Na$_{4}$CdP$_{2}$ (R-3m, No. 166) / ML-r2SCAN+rVV10 (remark: without LO-TO splitting) / highest-frequency Γ mode without LO–TO splitting: 355 cm^-1
non-crystalline Ge$_{26}$Te$_{13}$Se$_{61}$ (at.%) / ML-DFT (r2SCAN) (remark: a learned potential made the glass) / DC dielectric constant: 9.5
CuZn(110) coating on C(111) (diamond structure) / ML-r2SCAN+rVV10 (remark: this method failed a lab check) / work of separation W$_{sep}$: 1.00 J m-2
amorphous Sc41S24Ta23La12 oxide / ML-DFT (r2SCAN) (remark: a learned potential made the glass) / formation energy: -3.14 eV/atom